Rough figures, taken from calculations and perturbed at random.

Approximate r²SCAN puts the ΔE relative to the closest pair (lowest found, q = 0, d = 4.92 Å) for a Ta–N defect pair (Ta_Hf–N_O) in monoclinic hafnium dioxide (P2₁/c) at about 0.5 eV.
The metastable ε(0/-) − Ev for a N–Si defect pair (Nᵢ–Si_C) in 4H-silicon carbide (P6₃mc) (remark: Si_C–N_i(0) is lower with its parts further apart; Si_C–N_i can rearrange into a lower defect), according to approximate r²SCAN, is about 1.8 eV.
Next is B on Si's site next to N on O's site in HfSiO4 (I41/amd), where approximate HSE06 puts the complex binding energy (isolated defects minus complex) for B_Si[-] + N_O[-] -> (B_Si-N_O)[2-] at -0.5 eV.
The value we adopt for the approximate HSE06 energy barrier for migration along [0 1 0] of Snᵢ migration in orthorhombic yttrium trifluoride (4+ charge state) is 1.7 eV.
Method: approximate r²SCAN; property: free energy change per solute atom on segregation from the bulk to grain boundaries; structure: the Cu(Ag) alloy at 450 K; value: about 0.01 eV.
The approximate r²SCAN result for the highest saddle-point energy for solute jumps of vacancy-assisted diffusion of substitutional Mg on Cu sites in fcc copper is 0.38 eV.
The short answer is that the approximate r²SCAN activation energy of diffusion for Mn migration by the vacancy mechanism in Co (P63/mmc, hcp, on Co's site, paired with a vacancy of Co) is about 2.93 eV.
For In0.9375Al0.0625P/Al0.9375Ga0.0625As0.625P0.375 on GaAs(001), we find the approximate HSE06+SOC valence band lineup (In₀.₉₃₇₅Al₀.₀₆₂₅P measured from Al₀.₉₃₇₅Ga₀.₀₆₂₅As₀.₆₂₅P₀.₃₇₅) to be about 0.20 eV.
Turning to vacancy-assisted diffusion of substitutional Ca on Cd sites in zinc-blende cadmium telluride (2- charge state), the approximate r²SCAN highest saddle-point energy for solute jumps amounts to about 0.71 eV.
We consider Ge substituting for Si at the interface between GaP and the Si(001) substrate (1.69 x 10^14 cm^-2), for which the approximate r²SCAN segregation energy from bulk Si is about 0.0 eV.
Approximate HSE06 complex binding energy (isolated defects minus complex) for Fermi level at the host's own trapped hole's level for a Zr–Al defect pair (Zr_Hf–Al_Hf) in monoclinic hafnium dioxide (P2₁/c) (remark: the host may rearrange around Al_Hf–Zr_Hf(+1); the host may rearrange around Al_Hf(+1)): -0.54 eV.
Result for vacancy-assisted diffusion of substitutional N on O sites in monoclinic zirconium oxide (1- charge state), approximate r²SCAN level, highest saddle-point energy for solute jumps: 2.6 eV.
With exchange and correlation described by approximate r²SCAN (VASP, relaxed, force limit: 0.01, spin orbit: False), the segregation energy relative to the bulk for Sn substituting for Si on the film side of the interface between Si and amorphous Ti₀.₃₃Si₀.₆₇ (sample 3, site 1, 4-fold coordinated by Si) is about -0.46 eV.
Applied to a P–P defect pair (P_Te–P_Te) in sphalerite zinc telluride, approximate HSE06 gives the complex binding energy (isolated defects minus complex) for neutral pair from neutral constituents as about 0.5 eV.
The approximate HSE06 value of the relative energy for As-site substitution in the fourth GaAs atomic layer (main interface site = 0) for Al₀.₂₅Ga₀.₇₅As on (001) GaAs with C substitution for As at the interface (1.56 x 10^14 cm^-2) is 0.08 eV.
For the migration barrier for 3D diffusion for Brᵢ migration in bixbyite scandium(III) oxide (1- charge state) (remark: In r2SCAN a form with the displaced host atom further from the guest, or the host further rearranged, lies up to 1.2 eV below the lowest compact form), the approximate r²SCAN value is 1.58 eV.
System: Sbᵢ migration in bulk 2H-tungsten disulphide (neutral charge state, unpaired electrons: 1) (remark: r2SCAN's barrier changed by -0.34 eV from the smaller supercell to the larger, so it may not be converged in the cell's size); functional: approximate HSE06; migration barrier within the (0 0 1) plane: 0.71 eV.
When Bi₂TeO₆(110)/Nd₂O₂S(0001) (remark: 4f levels left out) is treated with approximate r²SCAN+rVV10 with HSE06 band edges, the conduction band lineup (Bi₂TeO₆ measured from Nd₂O₂S) is about -2.2 eV.
